Surrogate-model predictions

Compound & Theory & Remark & Work of separation W_sep [J m⁻²] \\
\hline
MoP(0001) [P-6m2] on top of Cs2PtC2(10-10) [P-3m1] & ML-estimated r²SCAN+rVV10 & this method failed a lab check: work of separation & 0.89 \\
Ta3B2(100) [P4/mbm] on top of Co2Si(101) [Pnma] & ML-estimated r²SCAN+rVV10 & - & 5.14 \\
NiAl(110) on a TiO2(100) (rutile structure) substrate & ML-estimated r²SCAN+rVV10 & this method failed a lab check: a work of adhesion's change between two substrates & 0.75 \\
Hf3Si2(100) [P4/mbm] on top of YSi2(10-11) [P6/mmm] & ML-estimated r²SCAN+rVV10 & - & 2.72 \\